README: all listed values are machine-learned estimates of what the stated method would give and should not be cited as calculations or measurements. Some random noise has been added.

With estimated DFT-r2SCAN, the segregation energy per dopant atom for an extra Mn atom between lattice sites at the plane of contact between Zr and Si(111) (remark: an idealized interface) is -2.9 eV.
This section concerns the Pb(001)-on-Si-ended Mo$_{3}$Si(110) interface carrying Si at 0.56 monolayer coverage (remark: this method has passed no lab check, and failed one on pairs that react), whose work of separation (relaxed, with the impurity staying on whichever surface gives the lower energy) in estimated r²SCAN+rVV10 is about 1.15 J m-2.
With the estimated DFT-r2SCAN functional, the impurity-modified work of separation for Ag(111) in contact with YB$_{6}$(111) across an interface containing 1.2e15 atoms/cm² of P (remark: not checked against measurements) works out to 0.56 J m-2.
Entry for the nearest-neighbour pair of the Mo vacancy and F on the Se sublattice in MoSe$_{2}$ monolayer: estimated DFT-HSE06 defect-pair binding energy (all species neutral, positive for attraction) = 2.2 eV.
For one O atom in an interstitial position at the interface of Sr (fcc) on Si(100) (remark: an idealized interface), we find the estimated DFT-r2SCAN interface segregation energy to be -2.93 eV.
The estimated DFT-HSE06 data give the interstitial-to-cluster binding energy for the Ni_i defect held at a vacant site bordered by two P in substitutional positions in Ge (remark: all defects neutral) as about 3.47 eV.
The estimated DFT-HSE06 association energy (neutral pair from neutral constituents, energy released on pairing) for the Li$_{\mathrm{i}}$-Zr$_{\mathrm{i}}$ associate in fluorite CeO$_{2}$ is 1.31 eV.
For the E_bind for neutral defects (positive = bound) of a vacancy of Hf next to Mg on Hf's site in HfSiO4 (I41/amd), estimated DFT-HSE06 yields 0.7 eV.
The estimated DFT-HSE06 result for the binding energy (positive = bound) for neutral pair from neutral constituents of interstitial C next to interstitial Ta in anatase TiO2 (I41/amd) is 2.05 eV.
With exchange and correlation described by estimated DFT-r2SCAN, the work of separation (relaxed separated slabs minus the joined interface, per unit area, with the impurity on its preferred side) for a layer of Ti(0001) on a substrate of Sr-ended SrHfO$_{3}$(010) with 6.0e14 Ti atoms per square centimetre sandwiched between them (remark: not checked against measurements) is 1.7 J m-2.
Note on Nb at an interstitial site held at a cluster of two Sb substituted next to a vacancy in diamond-cubic germanium (No. 227) (remark: all defects neutral): interstitial trapping energy with estimated DFT-HSE06 is about 2.27 eV.
Result for one Cr atom in an interstitial position located at the Si(100)/a-Al$_{2}$O$_{3}$ boundary (remark: an idealized interface; a learned potential made the glass), estimated DFT-r2SCAN level, solute segregation energy (energy with the dopant at its preferred interface site less that with it in the semiconductor): about 0.0 eV.
According to estimated r²SCAN+rVV10, the impurity-modified work of separation for the Sn(100)/MoN(0001) stack with 1.08 ML of F between the layers (remark: this method has passed no lab check, and failed one on pairs that react) equals about 0.9 J m-2.
The table lists the estimated DFT-HSE06 neutral-interstitial binding energy for the vacancy-centred S2V cluster in diamond cubic Si with an interstitial Au atom attached as about 3.9 eV.
